Surrogate-model predictions

{"compound": "P63/mcm Ti5Si3(10-10) on Pbcn CaNb2O6(010)", "method": "estimated r2SCAN+rVV10", "remark": "this method failed a lab check: work of separation", "work of interfacial separation [J m-2]": 2.43}
{"compound": "fcc Pd(100) on top of trigonal HfSe2(0001)", "method": "estimated r2SCAN+rVV10", "remark": "this method failed a lab check: work of separation", "work of interfacial separation [J m-2]": 1.27}